Estimated by a model fitted to DFT

Task: estimate the ML-estimated r2SCAN+rVV10 result for monoclinic Al₂Ge₂O₇(100) deposited on orthorhombic SrCaSi(001).
Answer: work of separation 2.4 J/m²

Task: estimate the ML-estimated r2SCAN+rVV10 result for tetragonal ZnCN₂(110) deposited on tetragonal ZrO₂(101).
Answer: work of separation 1 J/m²

Q: What does ML-estimated r2SCAN+rVV10 give for L10 MnPt(110) deposited on orthorhombic Ag₂BaSnSe₄(010) (remark: this method failed a lab check: work of separation)?
A: The work of separation is 1.6 J/m².

Q: What does ML-estimated r2SCAN+rVV10 give for Pm-3m RuAl(111) on Pnma SrV2O6(100) (remark: this method failed a lab check: work of separation)?
A: The work of separation is 1 J/m².

Task: estimate the ML-estimated r2SCAN+rVV10 result for cubic ZrC(100) deposited on orthorhombic ZrPtGe(001).
Answer: work of separation 2.9 J/m²

Q: What does ML-estimated r2SCAN+rVV10 give for orthorhombic MgSiN₂(120) deposited on spinel ZnRh₂O₄(111)?
A: The work of separation is 2.9 J/m².

Q: What does ML-estimated r2SCAN+rVV10 give for antiperovskite Sr₃BiN(110) deposited on monoclinic ScTaO₄(110)?
A: The work of separation is 1.3 J/m².

Task: estimate the ML-estimated r2SCAN+rVV10 result for β-W(100) deposited on cubic TaC(100).
Answer: work of separation 3.9 J/m²

Q: What does ML-estimated r2SCAN+rVV10 give for cubic Li₂Se(110) deposited on rhombohedral LaAlO₃(11-20)?
A: The work of separation is 1.2 J/m².

Q: What does ML-estimated r2SCAN+rVV10 give for cubic ScAs(100) deposited on oP₁₀-CrB₄(100)?
A: The work of separation is 3.1 J/m².

Q: What does ML-estimated r2SCAN+rVV10 give for cubic Cu₃Au(111) deposited on cubic CdTe(111)A (remark: this method failed a lab check: work of separation)?
A: The work of separation is 1.1 J/m².

Task: estimate the ML-estimated r2SCAN+rVV10 result for delafossite PtCoO₂(0001) deposited on bcc V(110).
Answer: work of separation 7.9 J/m²

Task: estimate the ML-estimated r2SCAN+rVV10 result for cubic Laves phase NdPt₂(110) deposited on hexagonal ZnO(11-20) (remark: this method failed a lab check: work of separation).
Answer: work of separation 2.3 J/m²

Q: What does ML-estimated r2SCAN+rVV10 give for tetragonal NaMgAs(001) deposited on orthorhombic PdP₂O₆(010)?
A: The work of separation is 1 J/m².

Task: estimate the ML-estimated r2SCAN+rVV10 result for body-centered tetragonal In(101) deposited on monoclinic BiO₂(100) (remark: this method failed a lab check: work of separation).
Answer: work of separation 1.9 J/m²

Q: What does ML-estimated r2SCAN+rVV10 give for rhombohedral Bi(01-12) deposited on cubic ZrMo₂(111)?
A: The work of separation is 3 J/m².

Q: What does ML-estimated r2SCAN+rVV10 give for hexagonal NiAs(10-10) deposited on TiSi2-type RuAl₂(001) (remark: this method failed a lab check: work of separation)?
A: The work of separation is 2.1 J/m².

Task: estimate the ML-estimated r2SCAN+rVV10 result for hcp Tl(0001) deposited on cubic TaN(100).
Answer: work of separation 1.1 J/m²

Q: What does ML-estimated r2SCAN+rVV10 give for tetragonal V₃B₂(100) deposited on cubic Fe(110)?
A: The work of separation is 5.1 J/m².

Task: estimate the ML-estimated r2SCAN+rVV10 result for Pm-3m ThTe(110) on P63/mmc LaSeF(10-10) (remark: this method failed a lab check: work of separation).
Answer: work of separation 1 J/m²

Task: estimate the ML-estimated r2SCAN+rVV10 result for tetragonal InGaSb₂(112) [zincblende (110)] deposited on rock-salt LiF(100).
Answer: work of separation 0.2 J/m²

Q: What does ML-estimated r2SCAN+rVV10 give for orthorhombic K₂Se₃(100) deposited on monoclinic As₂Se₃(010)?
A: The work of separation is 0.3 J/m².

Task: estimate the ML-estimated r2SCAN+rVV10 result for hexagonal WB₂(0001) deposited on orthorhombic Sb₂S₃(100) (remark: this method failed a lab check: work of separation).
Answer: work of separation 2.8 J/m²

Task: estimate the ML-estimated r2SCAN+rVV10 result for hexagonal Zr(0001) deposited on trigonal SrZn₂P₂(0001) (remark: this method failed a lab check: work of separation).
Answer: work of separation 2.3 J/m²